Surrogate-model predictions

At the ML-predicted r2SCAN level, diffusion of interstitial oxygen in β-silicon nitride (q = +2) shows a migration barrier of 1.34 eV. At the surrogate r2SCAN level, Bi migration by the interstitial mechanism in SiO2 in P3221 (α-quartz, charge -1) shows a migration barrier of 0.76 eV. According to ML-predicted HSE06, migration of the Br_{Ge}–V_{Ge} pair in diamond-cubic germanium (q = -2) has a migration barrier of 1.27 eV. At the estimated r2SCAN level, diffusion of interstitial niobium in bulk 2H-tungsten disulfide (q = 0) shows a migration barrier of 1.53 eV. According to estimated r2SCAN, diffusion of interstitial barium in θ-aluminum oxide (q = +2) has a migration barrier of 1.27 eV. At the ML-estimated r2SCAN level, diffusion of interstitial gallium in α-quartz germania (q = -1) shows a migration barrier of 1.33 eV. According to ML-estimated HSE06, diffusion of interstitial molybdenum in wurtzite zinc oxide (q = +3) has a migration barrier of 1.29 eV. According to ML-predicted r2SCAN, Sb migration by the interstitial mechanism in BeO in P63mc (wurtzite, charge 0) has a migration barrier of 1.06 eV. According to estimated r2SCAN, migration of the Sr_{C}–V_{C} pair in diamond-cubic carbon (q = +2) has a migration barrier of 8.22 eV. At the ML-estimated r2SCAN level, diffusion of interstitial antimony in rhombohedral lithium tantalate (q = -1) shows a migration barrier of 0.76 eV. According to ML-r2SCAN, diffusion of interstitial zinc in β-gallium(III) oxide (q = 0) has a migration barrier of 0.48 eV. According to ML-r2SCAN, diffusion of interstitial sulfur in tetragonal tin monoxide (q = -2) has a migration barrier of 0.43 eV. According to ML-r2SCAN, vanadium migration by the interstitial mechanism in GaSb in F-43m (zinc-blende, charge +1) has a migration barrier of 0.71 eV. At the estimated r2SCAN level, migration of the Sr_{Mg}–V_{Mg} pair in rock-salt magnesium oxide (q = -2) shows a migration barrier of 2.56 eV. At the surrogate r2SCAN level, diffusion of interstitial gold in tetragonal zirconium dioxide (q = +2) shows a migration barrier of 1.91 eV. According to surrogate r2SCAN, Cl migration by the vacancy mechanism in CaF2 in Fm-3m (fluorite-type, on F's site, paired with a vacancy of F, charge -1) has a migration barrier of 2.85 eV. According to surrogate HSE06, diffusion of interstitial helium in 4H-silicon carbide (q = +2) has a migration barrier of 2.17 eV. According to surrogate r2SCAN, diffusion of interstitial beryllium in wurtzite aluminum nitride (q = 0) has a migration barrier of 1.3 eV. At the ML-estimated HSE06 level, diffusion of interstitial gallium in ordered ferroelectric Hf₀.₅Zr₀.₅O₂ (q = -1) shows a migration barrier of 1.22 eV. According to ML-predicted r2SCAN, migration of the Ca_{N}–V_{N} pair in rock-salt zirconium nitride has a migration barrier of 3.54 eV. At the surrogate r2SCAN level, diffusion of interstitial scandium in zinc-blende gallium arsenide (q = +1) shows a migration barrier of 1.43 eV. According to ML-r2SCAN, diffusion of interstitial hafnium in zinc-blende cadmium telluride (q = 0) has a migration barrier of 1.14 eV. At the estimated HSE06 level, diffusion of interstitial antimony in zinc-blende aluminum arsenide (q = +3) shows a migration barrier of 1.72 eV. At the ML-estimated HSE06 level, diffusion of interstitial germanium in diamond-cubic silicon (q = +1) shows a migration barrier of 0.75 eV.